{"compound": "Cs2AgCrF6", "space_group": "R-3m", "system": "(11-20) surface, from the bulk band edges", "method": "ML-r²SCAN+U", "IP [eV]": 6.02}